At the ML-r2SCAN level, Ba1 Ge1 N2 (space group C2/c) shows an energy separation to the next conduction band of 0.33 eV.
According to ML-r²SCAN+rVV10 shifted to the HSE06 gap, As6 H6 O19 Pb7 S6 (space group P1̄) has a refractive index at 589 nm of 2.22.
At the ML-r2SCAN level, Mn6Si5Ge6Pd2Ru3 (space group P63/mmc) shows an imaginary dielectric function ε2 (interband only) at 1 eV of 31.0.
At the ML-r²SCAN + spin-orbit coupling level, C₁₁H₁₅Nb₃O₇ (space group P1̄) shows a conduction-band spin splitting Δc of 0.0 meV.